Q: What does ML-r2SCAN, quasi-harmonic to first order give for Al₄SiGe₄ (space group P6₃mc)?
A: The mean linear thermal expansion at 300 K by r2SCAN is 7 10⁻⁶/K.

Q: What does an ML model of a dielectric-dependent hybrid + spin-orbit coupling give for the β-(Al₀.₇₅Ga₀.₂₅)₂O₃/β-ScGaO₃ heterojunction on a (010) β-Ga₂O₃ substrate (remark: this method failed a lab check)?
A: The electron barrier from the first layer into the second is -0.3 eV.

Task: estimate the ML-r2SCAN+rVV10 with HSE06 band edges result for Ni on Mg's site in Mg2HgZnSe4 (space group I-42m) (remark: further charges may be stable).
Answer: transition level above valence band (+1/0) 0.4 eV

Task: estimate the ML-r2SCAN+U result for CaNiSb₂O₇ (space group P2₁/m).
Answer: formation energy -1.9 eV/atom

Q: What does ML-r2SCAN+rVV10 give for RbInTe₃SeO (space group P2₁/c)?
A: The mean lattice thermal conductivity with one isotope of each element at 300 K by the Boltzmann equation in r2SCAN is 0.6 W/(m K).

Task: estimate the ML-r2SCAN with HSE06's shift result for amorphous Al63B20Sr17 oxide (remark: a learned potential made the glass; this method failed a lab check).
Answer: estimated Tauc gap 5.8 eV

Task: estimate the ML model of a dielectric-dependent hybrid + spin-orbit coupling result for the β-AlIn₀.₂₅Ga₀.₇₅O₃/β-(Al₀.₇₅Ga₀.₂₅)₂O₃ heterojunction on a (2̄01) β-In₀.₂₅Ga₁.₇₅O₃ substrate (remark: this method failed a lab check).
Answer: electron barrier from the first layer into the second 0.5 eV

Q: What does ML-r2SCAN+rVV10 give for amorphous Sn₀.₆₄P₀.₂₄Mg₀.₁₂O₂ (remark: a learned potential made the glass)?
A: The density is 5.2 g/cm³.